Estimated by a model fitted to DFT

orthorhombic CaTiO3(001) covered by cubic GaP(110) was studied in estimated r2SCAN+rVV10, where its work of separation (WoS) equals 1.2 J m-2.
Within estimated r2SCAN+rVV10, orthorhombic CaBr2(110) covered by cubic RhSi(110) (remark: this method failed a lab check: work of separation) is found to have a work of separation (WoS) of 0.3 J m-2.
cubic Co2MnGa(110) covered by hexagonal TiSe(10-10) was studied in estimated r2SCAN+rVV10, where its work of separation (WoS) equals 2.1 J m-2.
Within estimated r2SCAN+rVV10, P-3m1 Ag2F(01-11) on R-3m Tl2O(0001) (remark: this method failed a lab check: work of separation) is found to have a work of separation (WoS) of 0.7 J m-2.
Within estimated r2SCAN+rVV10, orthorhombic Ca2Sn(001) covered by tetragonal Fe2B(001) (remark: this method failed a lab check: work of separation) is found to have a work of separation (WoS) of 2 J m-2.
Within estimated r2SCAN+rVV10, cubic HfC(100) covered by hexagonal WN(10-12) is found to have a work of separation (WoS) of 3.3 J m-2.
orthorhombic TiB(001) covered by tetragonal TiAl(001) was studied in estimated r2SCAN+rVV10, where its work of separation (WoS) equals 4.7 J m-2.
tetragonal CuAu(101) covered by hexagonal Ru(10-11) was studied in estimated r2SCAN+rVV10, where its work of separation (WoS) equals 3.9 J m-2.
rhombohedral RbHoS2(10-11) covered by tetragonal La2BiO2(101) was studied in estimated r2SCAN+rVV10 (remark: this method failed a lab check: work of separation), where its work of separation (WoS) equals 1.1 J m-2.
Within estimated r2SCAN+rVV10, tetragonal Si3Ge(110) [diamond structure (100)] covered by hexagonal ScB2(11-20) (remark: this method failed a lab check: work of separation) is found to have a work of separation (WoS) of 3.1 J m-2.
Within estimated r2SCAN+rVV10, monoclinic TaSb2(10-1) covered by cubic ZrC(100) is found to have a work of separation (WoS) of 1.2 J m-2.
tetragonal V3S(110) covered by cubic NdSe(100) was studied in estimated r2SCAN+rVV10, where its work of separation (WoS) equals 1.9 J m-2.